Machine-learning estimates for materials that may not exist (not calculations).

## Al1 Er4 Ge4 Ni2 [C2/m, monoclinic]
ML-r2SCAN meta-GGA results
bulk modulus B0: 104 GPa

## Mo(110)–bixbyite-structured Sc2O3(110) interface
ML-r2SCAN+rVV10 with HSE06 band edges results
n-type barrier height: 1.67 eV

## SiGe–a-Al0.9Lu0.1O1.5 interface
ML-r2SCAN with hybrid band edges results
remark: a learned potential made the glass; this method failed a lab check
conduction band discontinuity ΔEc (positive if higher in Al0.9Lu0.1O1.5): 2.11 eV

## C1 Ca1 O5 Pt1 [R3m, rhombohedral]
ML-r2SCAN meta-GGA results
ε(0): 9.5

## Li4 O16 Sb2 Sc3 Sn3 [Cm, monoclinic]
ML-r2SCAN+U, with HSE06's ε∞ results
ε(0): 18.7

## Re(0001)/1L antimonene
ML-r2SCAN+rVV10 results
unrelaxed W_sep: 1.57 J/m2

## Nb(110) on Ca-ended CaSnO3(010) (orthorhombic perovskite structure)
ML-r2SCAN+rVV10 results
remark: this method failed a lab check
interfacial cleavage energy: 1.50 J/m2

## Rb1 Sc1 Se2 [R-3m, rhombohedral]
ML-r2SCAN meta-GGA results
ε(0): 13.5